1. BiAg₃MnY(101̄0) (P6₃/mmc): ML-r2SCAN meta-GGA surface energy 0.82 J/m^2
2. alpha-Al₂Ca₃N₄: ML-r2SCAN meta-GGA predicted band gap E_g 2.93 eV
3. amorphous 41.8Al₂O₃–58.2SiO₂ (mol%): ML-r²SCAN+rVV10 (remark: a learned potential made the glass) E 105 GPa
4. Pt₃Pd₂Fe (Cmmm): ML-r2SCAN meta-GGA intraband plasma frequency 5.51 eV